Calculated results with some random noise added

Within approximate HSE06, a single Ga atom replacing Si next to N on the O sublattice in α-quartz SiO2 is found to have a CBM-referenced depth of ε(0/-1) of 4.79 eV.